Estimates from a network trained on simulations for real and hypothetical materials

Yb3Ge5/4H-SiC(0001) metal-semiconductor junction by ML-r2SCAN with HSE06 band edges (remark: this method failed a lab check) → n-type Schottky barrier height 1.23 eV
VRh3 on GaAs(001) by ML-r2SCAN with HSE06 band edges (remark: this method failed a lab check) → n-type Schottky barrier height 0.66 eV